Estimates, from a fitted model

Each compound, then its ML-estimated forbidden gap [electron-volts]
BiSbInO₄Cl | 2.4
Ga0.8In0.2Se | 1.9
Ba2CuI2O2 | 1.9
CuSeS2 | 1.7
Ca2CoB2O6 (C2/m) | 3.7
NaErHf₂S₆ (sodium erbium hafnium sulfide) | 2.1
Cu₁₀Hg₂Y₄S₁₃ (copper mercury yttrium sulfide) | 1.6
PbPt₁.₇₅Pd₀.₂₅O₄ (lead platinum palladium oxide) | 0.8
La₄Pt(BiS₅)₂ | 1.3
Mg₂NBr | 3.7
ZnB6H10S4 | 4.4
MnGaO₃ (manganese gallium oxide) (Pnma, orthorhombic) | 1.8
Ca₀.₉₆Cd₀.₀₄O (calcium cadmium oxide) (Fm-3m, cubic) | 6.4
KZn₄B₂.₈₅As₀.₁₅O₉ | 2.5
SmCd₂BTe₅ (Cmc2₁, orthorhombic) | 1.1
Co₁.₆₆Al₁.₃₄O₄ (cobalt aluminum oxide) | 3.1
NaNb3(SeO6)2 | 3.5
BaLa₀.₇Eu₀.₃CuS₃ | 2.0
K₂CdTe₂ (potassium cadmium telluride) | 2.6
Cs0.31Rb0.69SnI3 (Pnma) | 1.7
Gd₂HfS₅ (gadolinium hafnium sulfide) | 1.5
lithium chlorate | 8.1
GdGeKSe4 | 2.3
Mg₃Sb₁.₅₄Bi₀.₄₆ | 0.39